Within ML-r2SCAN+rVV10, K2PuSbS4 in P2/m is found to have an estimated bandgap of 0.75 eV.

Si3Te4 in R-3m was studied in ML-r2SCAN+D4, where its shear modulus equals 14.4 GPa.

NaScO2(0001) deposited on CuInS2(101) was studied in ML-r2SCAN+rVV10 with HSE06 band edges, where its VBO (NaScO2 − CuInS2) equals 0.37 eV.

Within ML-DFT-r2SCAN, Nb3V5Bi2O23 in P21 is found to have a shear modulus of 35.6 GPa.